Surrogate-model predictions

With ML-estimated r²SCAN+rVV10, we obtain for I4/mmm In(001) on P6/mmm LaZn5(0001) a work of separation of 1.79 J m⁻².